Estimates from a network trained on simulations for real and hypothetical materials:

Calculations on bcc Cr(100) on a monoclinic Li₃TaO₄(001) substrate with ML-r2SCAN+rVV10 (remark: this method failed a lab check) yield an ideal work of separation of 1.93 J/m^2.